Learned estimates of DFT results for real and hypothetical materials (not calculations).

| Formula | Symmetry | System | Functional | Remark | Transition level ε(1-/0) measured from the VBM [eV] |
|---|---|---|---|---|---|
| AgZn2InTe4 (silver zinc indium telluride) | I-42m | Mg_In center | ML-r2SCAN+rVV10 with HSE06 band edges | further charges may be stable | 0.0 |
| GaN | P63mc | Au on Ga's site | ML-DFT (r2SCAN) | further charges may be stable | 1.7 |
| Zn7Be7Se10S4 | Cc | Se_Zn center | ML-hybrid DFT (HSE06) | further charges may be stable | 2.0 |
| NiMnF8 (nickel manganese fluoride) | I-4 | Co_Ni center | ML-hybrid DFT (HSE06) | further charges may be stable | 2.7 |